Machine-learning estimates for real and hypothetical materials.

a tetragonal Fe5TaC(110) slab (space group P4/mmm) was studied in ML-DFT-PBEsol, where its surface energy equals 2.77 J/m2.
Within ML-r2SCAN+U, orthorhombic ZrScCoO5 (space group Pmmm) is found to have a shear modulus of 88 GPa.
The (101) surface of Ti2VH3 (space group Immm) was studied in ML-DFT-r2SCAN, where its surface energy equals 1.84 J/m2.
W2SbTe3 (space group Pmn21) was studied in ML-DFT-HSE06, where its predicted band gap equals 0.14 eV.
HfMn9V18Ga6Pt3 (space group P4/mmm) was studied in ML-DFT-r2SCAN, where its predicted band gap equals 0.00 eV.
Within ML-r2SCAN+rVV10 with HSE06 band edges, Re(0001) deposited on rock salt-structured CaO(001) is found to have an electron barrier of 2.47 eV.
Within ML-DFT-r2SCAN, In2Ga3O6N (space group Pmma) (temperature: 300) is found to have a mean lattice thermal conductivity with one isotope of each element at 300 K by the Boltzmann equation in r2SCAN of 16.9 W/(m K).
monoclinic CoInY2 (space group P2_1/m) was studied in ML-DFT-r2SCAN, where its predicted band gap equals 0.00 eV.
K(110) deposited on Ta-terminated TaN(10−11) (tungsten carbide type) was studied in ML-r2SCAN+rVV10 (remark: this method failed a lab check), where its work of separation equals 1.06 J/m².
glassy 56.2Al2O3–23.4SiO2–20.3ZrO2 (mol%) was studied in ML-r2SCAN+rVV10 (remark: a learned potential made the glass), where its density equals 3.40 g/cm³.
Within ML-r2SCAN+rVV10 with HSE06 band edges, Zn(0001) deposited on wurtzite-structured ZnO(10−10) is found to have an electron barrier of 0.03 eV.
a rhombohedral BaTa3N4(01-18) slab (space group R-3m) was studied in an ML model of the study of adsorption in HSE06+D4 (starting from r2SCAN's structures), where its adsorption energy of OH by HSE06+D4 equals -1.90 eV.
Within ML-r2SCAN+rVV10, hexagonal C(0001)/Sb(01-15) (remark: this method failed a lab check) is found to have a work of separation of 0.31 J/m².
Within ML-DFT-r2SCAN, MnAuS2 (space group R-3m) is found to have a mean linear thermal expansion at 300 K of 9.3 ppm/K.
Within ML-r2SCAN+rVV10, melt-quenched amorphous Ge20P6In74 (remark: a learned potential made the glass) is found to have a Young's modulus of 43.5 GPa.
Within ML-PBEsol+U, Cu3HfTa3O11 (space group P3) (remark: without LO-TO splitting) is found to have a top optical phonon of 875 cm-1.
Within ML-DFT-r2SCAN, monoclinic IrZnSrO5 (space group C2/c) is found to have a mean linear thermal expansion at 300 K of 6.2 ppm/K.
Within ML-r2SCAN+rVV10 with HSE06 band edges, Fm-3m KCl(100) on P4/nmm BiOBr(001) is found to have a valence offset (film less substrate) of 0.58 eV.
Within ML-r2SCAN+rVV10 with HSE06 band edges, the Be(10-11)/BaMg2P2(0001) interface (remark: this method failed a lab check) is found to have an electron barrier of 0.43 eV.
KSn(ClAsO4)F (space group Pnma) was studied in ML-r2SCAN+rVV10 (remark: without LO-TO splitting), where its top optical phonon equals 966 cm-1.
Within ML-r2SCAN+rVV10 with HSE06 band edges, the AuZn(110)/AlN(0001)A interface (remark: this method failed a lab check) is found to have an electron barrier of 2.82 eV.
In in dilute solid solution in rhombohedral elemental antimony (space group R-3m) was studied in ML-r2SCAN+rVV10, where its heat of solution from its element equals 0.12 eV.
Within ML-DFT-r2SCAN, Y in dilute solid solution in hexagonal rhenium (space group P6_3/mmc) is found to have a heat of solution from its element of 2.71 eV.
Within ML-r2SCAN+rVV10, monoclinic UBi2Rb2Se6 (space group C2/m) is found to have a shear modulus of 15.0 GPa.
Within ML-r2SCAN+rVV10 with HSE06 band edges, the Ta2N(10-10)/YPtSb(110) interface (remark: this method failed a lab check) is found to have an electron barrier of 0.71 eV.
Within ML-DFT-HSE06, monoclinic Fe3(HAsO4)4·4H2O (space group P2_1/c) is found to have a predicted band gap of 3.07 eV.
Within ML-r2SCAN+rVV10, amorphous Ge53Si15Te32 (remark: a learned potential made the glass) is found to have a density of 5.02 g/cm³.
orthorhombic AlPbIO6 (space group Imm2) (temperature: 300) was studied in ML-DFT-r2SCAN, where its mean lattice thermal conductivity with one isotope of each element at 300 K by the Boltzmann equation in r2SCAN equals 3.09 W/(m K).
Within ML-DFT-r2SCAN, orthorhombic SnPdY2Ge2 (space group Pmm2) is found to have a plasma frequency of 3.63 eV.
Within ML-r2SCAN+rVV10 with HSE06 band edges, R32 Ni3S2(10-11) on P63/mmc SrCuAs(10-10) (remark: this method failed a lab check) is found to have an electron barrier of 0.75 eV.
Within ML-DFT-r2SCAN, tetragonal calcium metatantalate (space group P4_2/mnm) is found to have a mean linear thermal expansion at 300 K of 4.9 ppm/K.
Within ML-DFT-r2SCAN, orthorhombic CoZrMg (space group Cmcm) is found to have a shear modulus of 41.6 GPa.